Estimates for ideal, clean interfaces

P6/mmm ScB2(0001)/Pnma PdGe(011) junction by ML-r2SCAN+rVV10 -> W_sep 3.05 J/m^2
Pm-3m CoGa(110) on P6/mmm HfB2(0001) by ML-r2SCAN+rVV10 -> W_sep 4.6 J/m^2